Values estimated by a neural network for known or invented materials (not first-principles results):

Sr0.5Pb0.5SnO3/SrSnO3 heterostructure, coherently strained to (001)-oriented BaTiO3 | an ML model of a dielectric-dependent hybrid+SOC (remark: this method failed a lab check) | conduction band step from Sr0.5Pb0.5SnO3 to SrSnO3 -0.13 eV
La0.5Bi0.5Sc0.5In0.5O3/AgTaO3 heterostructure, coherently strained to (001)-oriented K0.5Ag0.5NbO3 | an ML model of a dielectric-dependent hybrid+SOC (remark: this method failed a lab check) | conduction band step from La0.5Bi0.5Sc0.5In0.5O3 to AgTaO3 -0.94 eV